## Cr(110)/TiSi(110)
ML-r2SCAN+rVV10 results
remark: this method failed a lab check
reversible work per unit area to separate the interface into two free surfaces: 3.51 J/m²